# Properties predicted by machine learning (not simulated directly)

| Crystal | Functional | Remark | Hole barrier from the first layer into the second [eV] |
|---|---|---|---|
| Cd0.625Mg0.375S0.8125Te0.1875/AlP0.125Sb0.875 on Hg0.6875Zn0.3125Se(001) | ML-HSE06 with spin–orbit coupling | this method failed a lab check | -1.41 |